Machine-learning estimates, not calculations

According to ML-estimated HSE06, the 0 state of substitutional N on the C sublattice diffusing with a C vacancy in SiC (3C) has an activation energy for migration of 3.94 eV. According to surrogate r2SCAN, In migration by the interstitial mechanism in GeO2 [P42/mnm] (rutile, charge +1) has a migration barrier of 0.62 eV. At the ML-estimated r2SCAN level, B migration by the interstitial mechanism in YF3 [Pnma] (orthorhombic, charge +3) shows a migration energy of 1.16 eV. According to ML-estimated r2SCAN, interstitial As carrying total charge +1 in zinc-blende GaP has a rate-limiting migration barrier of 0.6 eV.